# Predictions of a model fitted to DFT for materials that may not exist

At the ML-DFT (r2SCAN) level, orthorhombic SmMg7Al7H38 in Pbca shows a stabilisation energy of the hole polaron of 317 meV.
According to ML-DFT (r2SCAN), Ti18V3N6O32 in P21 has a spacing between the uppermost valence band and the next one of like spin of 0.01 eV.